Crystal	Symmetry	Method	Remark	Result
Ac3Bi2Cu9La6O7	I-42m, No. 121	ML-r2SCAN+rVV10	-	elastic stiffness C11 154 GPa
Ba2LaO6Re	P63/mmc, No. 194	ML-DFT (r2SCAN)	-	bare Drude plasma energy 1.12 eV
Ga2Ge2LaRh	P-3m1, No. 164	ML-DFT (r2SCAN)	-	⟨ε2^inter⟩ (800–2500 nm) 30.4
CoThTi	C2, No. 5	ML-DFT (r2SCAN)	probably metallic, and in good metals electrons carry most of the heat	minimum phonon thermal conductivity 0.577 W/m-K
Mg2Pd8Sn	C2/m	ML-DFT (r2SCAN)	-	D(EF) 0.351 per eV per atom
Cu (001)/Ti-terminated 211 MAX-structured Ti2AlC (0001)	-	ML-r2SCAN+rVV10	this method failed a lab check	contact angle θ 0 degrees
Li10Si6H14C15O19	P-1, No. 2	ML-r2SCAN + spin-orbit coupling	-	conduction-band spin-splitting constant α 0.0000 eV Å
ordered Rb0.4Na0.6H	C2/m, No. 12	ML-r2SCAN+rVV10	-	estimated minimum vertical gap between the valence and conduction bands 3.79 eV